ML estimates

Ba1 O5 Zr2 (space group C2, #5) by ML-r2SCAN meta-GGA → direction-averaged phonon thermal conductivity of the isotopically pure crystal at 300 K from the Boltzmann transport equation with r2SCAN 1.75 W/(m·K)
Li4Al3Ge3O12I (space group P-43n), at 300 K by ML-r2SCAN meta-GGA → κ_lat without phonon-isotope scattering 6.0 W/(m·K)
Co1 Mn2 O6 Rb1 (space group P1̄, #2), 300 K by ML-r²SCAN+U → κ_lat without phonon-isotope scattering 19.6 W/(m·K)
Ag6 F7 Nb1 O7 Ru2 (space group R3, #146), 300 K by ML-r2SCAN meta-GGA → κ_lat without phonon-isotope scattering 0.67 W/(m·K)
Ga1 Rb1 Te2 (space group P4̄m2, #115), 300 K by ML-r²SCAN+rVV10 → κ_lat without phonon-isotope scattering 1.77 W/(m·K)
Ca1 O7 P2 Pt1 (space group Imma, #74), 300 K by ML-r2SCAN meta-GGA → κ_lat without phonon-isotope scattering 3.9 W/(m·K)
Li3GaAs2 (space group Ibam), temperature: 300 by ML-r²SCAN+rVV10 → direction-averaged phonon thermal conductivity of the isotopically pure crystal at 300 K from the Boltzmann transport equation with r2SCAN 2.41 W/(m·K)
PrNb7O19 (space group P1), temperature: 300 by ML-r2SCAN meta-GGA → direction-averaged phonon thermal conductivity of the isotopically pure crystal at 300 K from the Boltzmann transport equation with r2SCAN 2.42 W/(m·K)
Ba1 S4 Sr3 (space group Cmmm, #65), 300 K by ML-r²SCAN+rVV10 → κ_lat without phonon-isotope scattering 7.0 W/(m·K)
Ag2 Al1 Ge2 K3 Te8 (space group P1, #1), temperature: 300 by ML-r2SCAN meta-GGA → direction-averaged phonon thermal conductivity of the isotopically pure crystal at 300 K from the Boltzmann transport equation with r2SCAN 0.281 W/(m·K)
Ag2 Cd1 Ge1 Te4 (space group I4̄, #82), temperature: 300 by ML-r²SCAN+rVV10 → direction-averaged phonon thermal conductivity of the isotopically pure crystal at 300 K from the Boltzmann transport equation with r2SCAN 0.79 W/(m·K)
Bi2 Ca7 O6 Si1 (space group Ccce, #68), 300 K by ML-r2SCAN meta-GGA → κ_lat without phonon-isotope scattering 2.14 W/(m·K)